Estimates, from a fitted model

# ML-estimated formation enthalpy [eV/atom]; ML-estimated bulk modulus [GPa]; ML-estimated Debye characteristic temperature [K]; ML-estimated thermal conductivity [W/(m K)]; ML-estimated rigidity modulus [GPa]
GdCo₀.₉₅Mg₀.₀₅O₂.₉₆₈ | -2.62, 180, 462, 4.84, 91
Ce₃SbS₅Br₂ [Cc, no. 9] | -1.88, 44.9, 231, 0.78, 22.3
K₂SnI₆ | -0.97, 11.4, 106, 0.480, 4.73